- monoclinic lanthanum hafnium zirconium carbide (La₉Hf₂ZrC₁₂) [#6]: ML-r²SCAN ε′(633 nm) 2.8
- hexagonal Sc-Ti-Al-V compound Sc₃Ti₉Al₄V₂ [#194]: ML-r²SCAN ε′(633 nm) 0.8
- monoclinic titanium nickel nitride (Ti₂NiN₂) [#15]: ML-r²SCAN ε′(633 nm) 2.7
- trigonal Ni-Rh-Hf compound NiRh₂Hf₂ [#164]: ML-r²SCAN ε′(633 nm) 1.0
- Ba5AgAu4 [P4/mmm]: ML-r²SCAN ε′(633 nm) -0.8
- orthorhombic Y-Zr-Ni compound Y₂ZrNi [#63]: ML-r²SCAN ε′(633 nm) -1.7
- cubic Mg-Hf-Rh-Ir compound MgHfRhIr [#216]: ML-r²SCAN ε′(633 nm) -7.0
- cubic Ni-Cu-Ga compound Ni₂CuGa [#225]: ML-r²SCAN ε′(633 nm) -6.5
- tetragonal Ba-Cu-Al-Bi compound Ba₂Cu₃AlBi₄ [#115]: ML-r²SCAN+rVV10 ε′(633 nm) 8.2
- Y9Al5In10 [Cmcm]: ML-r²SCAN ε′(633 nm) 0.0
- tetragonal Ti-Ru-Ga compound Ti₅Ru₄Ga [#123]: ML-r²SCAN ε′(633 nm) 16.2
- hexagonal Ca-Y-Sc-In compound CaYSc₈In₁₆ [#176]: ML-r²SCAN ε′(633 nm) -3.2
- Ta3InN2 [P63/mmc]: ML-r²SCAN ε′(633 nm) 0.4
- rhombohedral Ta-Nb-Ir compound Ta₆NbIr [#160]: ML-r²SCAN ε′(633 nm) -5.0
- Y4PdHf [C2/c]: ML-r²SCAN ε′(633 nm) -1.6
- tetragonal Y-Ni-Ag-Sn compound Y₂Ni₄AgSn₃ [#115]: ML-r²SCAN ε′(633 nm) -3.7
- rhombohedral aluminum selenide (Al₃Se) [#166]: ML-r²SCAN+rVV10 ε′(633 nm) -16.1
- tetragonal zirconium titanium vanadium germanide (ZrTi₂V₂Ge₂) [#75]: ML-r²SCAN ε′(633 nm) 3.0
- monoclinic Ca-Rh-Sn compound CaRh₂Sn₃ [#12]: ML-r²SCAN ε′(633 nm) -0.7
- orthorhombic Y-Mg-Ni compound YMg₅Ni₂ [#71]: ML-r²SCAN ε′(633 nm) -8.9
- tetragonal yttrium scandium oxide (Y₄Sc₃O) [#121]: ML-r²SCAN+rVV10 ε′(633 nm) -1.3
- La7In4Cu4AgRu4 [P21/m]: ML-r²SCAN ε′(633 nm) -1.1
- tetragonal Nb-Mo compound Nb₃Mo₂ [#139]: ML-r²SCAN ε′(633 nm) -3.2
- Sr5Ca21Ti7In28Ga2 [P63mc]: ML-r²SCAN ε′(633 nm) -3.7